crystal; space group; system; method; remark; result
calcium manganese chloride CaMn3Cl8; R-3m; -; ML-r2SCAN+U+rVV10; -; effective hole mass 3.7 m₀
β-Al1.25In0.25Ga0.5O3/β-Al1.25In0.5Ga0.25O3, (001) orientation, at the in-plane lattice constant of β-Al0.75Ga1.25O3; -; -; an ML model of a dielectric-dependent hybrid + SOC; this method failed a lab check; conduction band step from the first layer to the second layer -0.27 eV
Cu2XeF10; P-1; -; ML-r2SCAN+U+rVV10; -; bulk modulus B 25.4 GPa
La2GaN; Cmcm; -; ML-r2SCAN meta-GGA; -; bulk modulus B 72 GPa
Mo9TeO30; Pmma; -; ML-HSE06 hybrid DFT; -; predicted Eg 2.09 eV
Hf6MnAg18Se5O18(10-1); P1; -; ML-r2SCAN meta-GGA; -; surface energy 0.69 J m⁻²
magnesium zirconium aluminum carbide MgZr2Al3C6; P-3m1; (10-14) surface; ML-RPBE; -; ΔE_N (RPBE) -0.88 eV
RbMnF3(111) deposited on TiO2(110) (P42/mnm), fit 2; -; -; ML-r2SCAN+rVV10 with HSE06 band edges; -; valence band step from the substrate to the film 0.29 eV